Estimates for ideal, clean interfaces

Zr3O(0001) (R-3c) on top of Ti3O(0001) (P-31c) by ML-predicted r2SCAN+rVV10 => work per unit area to separate the interface into two free surfaces 4.1 J/m2
NdMg2(100) (Fd-3m) on top of RuO2(110) (P4_2/mnm) by ML-predicted r2SCAN+rVV10 => work per unit area to separate the interface into two free surfaces 4.8 J/m2
ThN(100) (Fm-3m) on top of NdSF(001) (P4/nmm) by ML-predicted r2SCAN+rVV10 (remark: this method failed a lab check: work of separation) => work per unit area to separate the interface into two free surfaces 1.6 J/m2
Ni(110) (Fm-3m) on top of AgAlS2(101) (I-42d) by ML-predicted r2SCAN+rVV10 (remark: this method failed a lab check: work of separation) => work per unit area to separate the interface into two free surfaces 2 J/m2
ZnS(0001)B (P6_3mc) on top of Li3P(0001) (P6_3/mmc) by ML-predicted r2SCAN+rVV10 => work per unit area to separate the interface into two free surfaces 0.4 J/m2
Fd-3m HfW2(110) on I-42m Cu2ZnGeS4(110) by ML-predicted r2SCAN+rVV10 (remark: this method failed a lab check: work of separation) => work per unit area to separate the interface into two free surfaces 3 J/m2
K2PtS2(011) (Immm) on top of GeSe(001) (Pnma) by ML-predicted r2SCAN+rVV10 => work per unit area to separate the interface into two free surfaces 0.3 J/m2
Cmcm Y3Ge4(001) on Im-3m Ta(100) by ML-predicted r2SCAN+rVV10 => work per unit area to separate the interface into two free surfaces 3.2 J/m2
P4mm BaTiO3(110) on F-43m YNiBi(110) by ML-predicted r2SCAN+rVV10 => work per unit area to separate the interface into two free surfaces 1.6 J/m2
Gd2BiO2(001) (I4/mmm) on top of Ni3Sn4(001) (C2/m) by ML-predicted r2SCAN+rVV10 => work per unit area to separate the interface into two free surfaces 2.2 J/m2
Sr(0001) (P6_3/mmc) on top of Sr2Sn(100) (Pnma) by ML-predicted r2SCAN+rVV10 (remark: this method failed a lab check: work of separation) => work per unit area to separate the interface into two free surfaces 0.7 J/m2
LaS(100) (Fm-3m) on top of PbTe(100) (Fm-3m) by ML-predicted r2SCAN+rVV10 (remark: this method failed a lab check: work of separation) => work per unit area to separate the interface into two free surfaces 0.8 J/m2
Pm-3m AuZn(100) on P21 HfZrO4(001) [ferroelectric hafnia (100)] by ML-predicted r2SCAN+rVV10 (remark: this method failed a lab check: work of separation) => work per unit area to separate the interface into two free surfaces 1.2 J/m2
Zr(0001) on ScPO4(100) (zircon structure) by ML-predicted r2SCAN+rVV10 (remark: this method failed a lab check: a work of adhesion's change between two substrates) => reversible work per unit area to separate the interface into two free surfaces 1.4 J/m2
HfRu(100) (Pm-3m) on top of Mo3Al2C(100) (P4_132) by ML-predicted r2SCAN+rVV10 => work per unit area to separate the interface into two free surfaces 4.9 J/m2
Ti3AlN(100) (Pm-3m) on top of Cd(10-11) (P6_3/mmc) by ML-predicted r2SCAN+rVV10 => work per unit area to separate the interface into two free surfaces 2.1 J/m2
YPt2(110) (Fd-3m) on top of InTe(110) (Fm-3m) by ML-predicted r2SCAN+rVV10 => work per unit area to separate the interface into two free surfaces 1.8 J/m2
YSi2(103) (I4_1/amd) on top of Pt(100) (Fm-3m) by ML-predicted r2SCAN+rVV10 => work per unit area to separate the interface into two free surfaces 5 J/m2
In(110) (I4/mmm) on top of HfSi2(001) (Cmcm) by ML-predicted r2SCAN+rVV10 => work per unit area to separate the interface into two free surfaces 1.4 J/m2
Ir3Si(101) (I4/mcm) on top of V3S(101) (I-42m) by ML-predicted r2SCAN+rVV10 => work per unit area to separate the interface into two free surfaces 4.5 J/m2
Ag2BaS2(0001) (P-3m1) on top of NdRhO3(001) (Pnma) by ML-predicted r2SCAN+rVV10 => work per unit area to separate the interface into two free surfaces 1 J/m2
BaTiO3(100) (Amm2) on top of LaCuO2(01-12) (R-3m) by ML-predicted r2SCAN+rVV10 => work per unit area to separate the interface into two free surfaces 1.5 J/m2
Ti3AlN(110) (Pm-3m) on top of RbTbS2(10-14) (R-3m) by ML-predicted r2SCAN+rVV10 (remark: this method failed a lab check: work of separation) => work per unit area to separate the interface into two free surfaces 2 J/m2
BeTe(110) (F-43m) on top of BAs(110) (F-43m) by ML-predicted r2SCAN+rVV10 => work per unit area to separate the interface into two free surfaces 0.7 J/m2
Pm-3m PrB6(111) on R-3m PtCoO2(0001) by ML-predicted r2SCAN+rVV10 => work per unit area to separate the interface into two free surfaces 4.9 J/m2
TiSi(210) (Pnma) on top of Re(0001) (P6_3/mmc) by ML-predicted r2SCAN+rVV10 => work per unit area to separate the interface into two free surfaces 4.4 J/m2
VRh3(100) (Pm-3m) on top of LaNi2(110) (Fd-3m) by ML-predicted r2SCAN+rVV10 => work per unit area to separate the interface into two free surfaces 3.9 J/m2
P63/mmc Ti3Al(0001) on Cmcm BaCu4S3(010) by ML-predicted r2SCAN+rVV10 (remark: this method failed a lab check: work of separation) => work per unit area to separate the interface into two free surfaces 2.2 J/m2
Bi(0001) (R-3m) on top of Gd2BiO2(101) (I4/mmm) by ML-predicted r2SCAN+rVV10 => work per unit area to separate the interface into two free surfaces 0.5 J/m2
Fm-3m LuS(100) on Fm-3m ThGe(100) by ML-predicted r2SCAN+rVV10 => work per unit area to separate the interface into two free surfaces 1.3 J/m2
RuAl(110) on PbF2(111) (fluorite structure) by ML-predicted r2SCAN+rVV10 (remark: this method failed a lab check: a work of adhesion's change between two substrates) => reversible work per unit area to separate the interface into two free surfaces 1 J/m2
Pbcn Mo2C(010) on Pmn21 WTe2(001) by ML-predicted r2SCAN+rVV10 => work per unit area to separate the interface into two free surfaces 1.4 J/m2